Estimates, from a fitted model

For each compound: ML-estimated melting temperature [K]; ML-estimated Young's modulus [GPa]
Ag$_{0.35}$Cl$_{1.95}$Bi$_{0.55}$Br$_{0.05}$ 632 23
CuSiSnS$_4$ 992 48
LiVH$_6$C$_4$Na$_2$F$_4$ 619 36
Cs$_{0.8}$K$_{0.2}$GaCl$_4$ (Pnma, no. 62) 562 13
V3Ga2 1578 210
TcHF$_3$ 585 37
Al$_3$Li$_7$Te$_8$ 1053 33
Mo$_6$Cu$_9$HoCsO$_{29}$ 1335 76